Predictions of a model fitted to DFT for possibly hypothetical materials.

Within ML-r2SCAN, neutral Vac_{K} in BaK4O9Si3 (Ama2, orthorhombic) (K-rich chemical potentials) is found to have a defect formation energy of 4.6 eV.

A neutral O vacancy in TiO(NO3)2 (P21/c) (O-rich) was studied in ML-HSE06, where its defect formation energy equals 0.9 eV.

Neutral Vac_{O} in O13Pb3Te4 (Pmma, orthorhombic) (O-rich chemical potentials) was studied in ML-r2SCAN, where its defect formation energy equals 2.0 eV.

Neutral Vac_{Zn} in N4SiZn4 (Cmc21, orthorhombic) (Zn-rich chemical potentials) was studied in ML-r2SCAN, where its defect formation energy equals 2.8 eV.

Within ML-r²SCAN+rVV10, neutral Vac_{O} in AlFeO6Te (P321, trigonal) (O-rich chemical potentials) is found to have a defect formation energy of 3.2 eV.

Within ML-r²SCAN+rVV10, a neutral Se vacancy in Y6In5Ga3Se27 (P-3) (Se-rich) is found to have a defect formation energy of 0.2 eV.

Neutral Vac_{Sc} in Au6ScZr (Pmm2, orthorhombic) (Sc-rich chemical potentials) was studied in ML-r2SCAN, where its defect formation energy equals 3.4 eV.

A neutral Ba vacancy in Ba8Bi5F (P63mc) (Ba-rich) was studied in ML-r2SCAN, where its defect formation energy equals 2.9 eV.

Within ML-r2SCAN, neutral Vac_{Ni} in BiLiNi (P63/mmc, hexagonal) (Ni-rich chemical potentials) is found to have a defect formation energy of -0.3 eV.

Within ML-r2SCAN, neutral Vac_{O} in O12Pd3Sr5 (P-62m, hexagonal) (O-rich chemical potentials) is found to have a defect formation energy of 0.7 eV.

Within ML-r2SCAN, a neutral Sn vacancy in BaGaSn (P-6m2) (Sn-rich) is found to have a defect formation energy of 1.5 eV.

A neutral Zn vacancy in Zn7Co (Fm-3m) (Zn-rich) was studied in ML-r2SCAN, where its defect formation energy equals 0.1 eV.

Neutral Vac_{B} in B3BrO9Sr5 (Pnma, orthorhombic) (B-rich chemical potentials) was studied in ML-r2SCAN, where its defect formation energy equals 9.3 eV.

Neutral Vac_{Al} in AlBIr (I41/amd, tetragonal) (Al-rich chemical potentials) was studied in ML-r2SCAN, where its defect formation energy equals 0.7 eV.

A neutral O vacancy in Rb4InU3O12 (I4/mmm) (O-rich) was studied in ML-r²SCAN+U, where its defect formation energy equals 4.1 eV.

Within ML-r2SCAN, neutral Vac_{Sc} in FeIr6O36Sc17 (P1, triclinic) (Sc-rich chemical potentials) is found to have a defect formation energy of 7.6 eV.